Estimated by a model fitted to DFT

Calculations on orthorhombic AuSn4 (110) deposited on rhombohedral Y6WO12 (01-12) with ML-r²SCAN+rVV10 (remark: this method failed a lab check: work of separation) yield a work of separation of 1.01 J/m².

With ML-r²SCAN+rVV10, we obtain for cubic VN (100) deposited on TiSi2 (001) (Fddd) a work of separation of 2.11 J/m².